Estimates from a network trained on simulations for possibly hypothetical materials (not calculations).

ML-DFT (r2SCAN) gives Tm6PuS8 [Fm-3m] a ΔHf of -2.31 eV atom⁻¹.
ML-DFT (r2SCAN) predicts that Mg2Zr3VN6 [P4mm] has a ΔHf of -1.60 eV atom⁻¹.
ML-DFT (r2SCAN) gives Tc6Ge4Mo3C2 [P2/m] a ΔHf of -0.10 eV atom⁻¹.
ML-DFT (r2SCAN) predicts that Cu2Si2GePb2Au [P4/mmm] has a ΔHf of 0.14 eV atom⁻¹.